Estimates for ideal, clean interfaces

| compound | functional | remark | result |
|---|---|---|---|
| P63/mmc V2AlC(0001) on P63/mmc Nd(0001) | estimated r2SCAN+rVV10 | - | work per unit area to separate the interface into two free surfaces 3.24 J/m^2 |
| PbF₂ (111) [Fm3̄m]/GeTe (100) [Fm3̄m] junction | estimated r2SCAN+rVV10 | - | work per unit area to separate the interface into two free surfaces 0.36 J/m^2 |
| Pm-3m TbMg(111) on P-62m TaN(11-20) | estimated r2SCAN+rVV10 | - | work per unit area to separate the interface into two free surfaces 2.83 J/m^2 |
| ThTe (110) [Pm3̄m]/Ga₂Se₃ (010) [Cc] junction | estimated r2SCAN+rVV10 | this method failed a lab check: work of separation | work per unit area to separate the interface into two free surfaces 1.75 J/m^2 |
| Ca₃SnO (110) [Pm3̄m]/AlAsO₄ (011̄2) [P3₁21] junction | estimated r2SCAN+rVV10 | - | work per unit area to separate the interface into two free surfaces 2.41 J/m^2 |
| ErAs (100) [Fm3̄m]/RbI (100) [Fm3̄m] junction | estimated r2SCAN+rVV10 | this method failed a lab check: work of separation | work per unit area to separate the interface into two free surfaces 0.32 J/m^2 |
| Pm-3m NdB6(111) on Fm-3m Li2O(111) | estimated r2SCAN+rVV10 | this method failed a lab check: work of separation | work per unit area to separate the interface into two free surfaces 0.58 J/m^2 |
| P63/mmc Ti2GaN(0001) on Fm-3m Ag(110) | estimated r2SCAN+rVV10 | - | work per unit area to separate the interface into two free surfaces 3.09 J/m^2 |
| Ir (111) [Fm3̄m]/KDyS₂ (0001) [R3̄m] junction | estimated r2SCAN+rVV10 | this method failed a lab check: work of separation | work per unit area to separate the interface into two free surfaces 0.44 J/m^2 |
| NdTe (100) [Fm3̄m]/MgCu₂ (100) [Fd3̄m] junction | estimated r2SCAN+rVV10 | - | work per unit area to separate the interface into two free surfaces 1.39 J/m^2 |
| Cu (110) [Fm3̄m]/BiAlO₃ (112̄0) [R3c] junction | estimated r2SCAN+rVV10 | this method failed a lab check: work of separation | work per unit area to separate the interface into two free surfaces 1.42 J/m^2 |
| interface between Mg (0001) and andalusite-structured Al₂SiO₅ (001) | estimated r2SCAN+rVV10 | this method failed a lab check: a work of adhesion's change between two substrates | reversible work per unit area to separate the interface into two free surfaces 0.77 J/m^2 |